Neural-network predictions for materials that may not exist:

According to ML-HSE06 + SOC, a CdSe₀.₉₃₇₅Te₀.₀₆₂₅/Al₀.₁₂₅Ga₀.₈₇₅Sb heterostructure (substrate: ZnTe(001)) (remark: this method failed a lab check) has a conduction-band edge of Al₀.₁₂₅Ga₀.₈₇₅Sb above that of CdSe₀.₉₃₇₅Te₀.₀₆₂₅ of 0.79 eV.